## C₁₄H₂₆N₄O₈S [P1]
ML-r2SCAN+rVV10 results
effective hole mass: 12.6 m_0

## BaPd(SeO₃)₂ [C2/c]
ML-r²SCAN results
effective hole mass: 4.6 m_0

## Na₂CeO₃ [C2/m]
ML-r²SCAN results
effective hole mass: 5.3 m_0

## C₄H₈CdCl₄MoN₂O₄ [P3₂21]
ML-r2SCAN+rVV10 results
effective hole mass: 5.1 m_0

## C14H11N3O2 [P-1]
ML-r2SCAN+rVV10 results
effective hole mass: 8.0 m_0

## C15H11ClO2S [P-1]
ML-r2SCAN+rVV10 results
effective hole mass: 8.8 m_0

## Fe₄O₃Cl₅ [Cmcm]
ML-r2SCAN+U results
effective hole mass: 10.4 m_0

## GaH₄₂C₂₉N₅ [P1]
ML-r2SCAN+rVV10 results
effective hole mass: 9.5 m_0

## BaTa2ZnCd2S9 [C2/m]
ML-r2SCAN+rVV10 results
effective hole mass: 1.47 m_0

## LaAuTe₂ [P4̄2₁m]
ML-r2SCAN+rVV10 results
effective hole mass: 0.53 m_0

## K₂CaPbF₆ [P2₁/c]
ML-r²SCAN results
effective hole mass: 3.8 m_0

## FrP₃O₈ [P3̄]
ML-r2SCAN+rVV10, averaged at 300 K results
⟨m_h*⟩: 3.3 m_0